ML-DFT (r2SCAN) gives AcAu3Zn2 intermetallic (Cmcm) a formation energy with spin-orbit coupling of -0.59 eV/atom.